## trigonal Be8BAs3Se2S15 (space group P3m1)
ML-HSE results
predicted band gap: 1.49 eV

## bilayer TaS2Br2
ML-r²SCAN+rVV10 results
remark: this method failed a lab check
work of separation: 0.224 J/m²

## cubic La4C3 (space group I-43d), temperature: 300
ML-r²SCAN results
mean lattice thermal conductivity with one isotope of each element at 300 K by the Boltzmann equation in r2SCAN: 1.87 W/(m K)

## amorphous Si0.57La0.34Zr0.07Ti0.02O1.83
ML-r²SCAN results
remark: a learned potential made the glass
static dielectric constant: 11.7

## monoclinic C12H6O4S4 (space group P2_1/c)
ML-r²SCAN+rVV10 results
mean electron mass: 3.3 m_e

## tetragonal SnGa2ZnAs4(0 0 1) (space group I-42m)
ML-r²SCAN+rVV10 results
ionization energy: 5.03 eV

## InGeSiAs (space group Cc), As and Si on each other's sites, charge: 0
ML-r²SCAN+rVV10 results
energy to exchange two nearby atoms: 0.70 eV

## YbCoSi (space group Pnma), neutral Co vacancy, Co-rich
ML-r²SCAN results
defect formation energy: 0.96 eV

## Fm-3m Xe(110) deposited on P4mm BaTiO3(100)
ML-r²SCAN+rVV10 with HSE06 band edges results
valence offset (film less substrate): -0.88 eV

## YNi on F-terminated diamond(001)
ML-r²SCAN with HSE06 band edges results
remark: this method failed a lab check
electron barrier: 0.41 eV

## amorphous As27Ga17Te56
ML-r²SCAN+rVV10 results
remark: a learned potential made the glass
Young's modulus: 22.8 GPa

## Au7Si (space group C2/m)
ML-r²SCAN results
predicted band gap: 0.00 eV